Learned estimates of DFT results (not calculations):

single-layer SnO in contact with As (0001) by ML-r2SCAN+rVV10 with HSE06 band edges (remark: this method failed a lab check) → electron barrier 2.04 eV
single-layer MoSe2 in contact with Rh (111) by ML-r2SCAN+rVV10 with HSE06 band edges (remark: this method failed a lab check) → electron barrier 0.92 eV
single-layer MoSSe (Se side down) in contact with PdBi2 by ML-r2SCAN+rVV10 with HSE06 band edges (remark: this method failed a lab check) → electron barrier 0.51 eV
single-layer MoSSe (Se side down) in contact with TiSe2 by ML-r2SCAN+rVV10 with HSE06 band edges (remark: this method failed a lab check) → electron barrier 1.67 eV
single-layer GeS in contact with Rh (111) by ML-r2SCAN+rVV10 with HSE06 band edges (remark: this method failed a lab check) → electron barrier 0.89 eV
monolayer ZrNCl on Rh(110) by ML-r2SCAN+rVV10 with HSE06 band edges (remark: this method failed a lab check) → electron barrier 0.06 eV
single-layer GeSe in contact with Au (100) by ML-r2SCAN+rVV10 with HSE06 band edges (remark: this method failed a lab check) → electron barrier 1.00 eV
single-layer MoSSe (Se side down) in contact with CoSi2 (110) by ML-r2SCAN+rVV10 with HSE06 band edges (remark: this method failed a lab check) → electron barrier 0.82 eV
single-layer SnSe2 in contact with Au (110) by ML-r2SCAN+rVV10 with HSE06 band edges (remark: this method failed a lab check) → electron barrier 0.03 eV
monolayer α-In2Se3 (octahedral In down) on Ti2CCl2 by ML-r2SCAN+rVV10 with HSE06 band edges (remark: this method failed a lab check) → electron barrier -0.15 eV
single-layer WSi2N4 in contact with Td-WTe2 by ML-r2SCAN+rVV10 with HSE06 band edges (remark: this method failed a lab check) → electron barrier 1.58 eV
single-layer Sb2Te3 in contact with TiTe2 by ML-r2SCAN+rVV10 with HSE06 band edges (remark: this method failed a lab check) → electron barrier 0.39 eV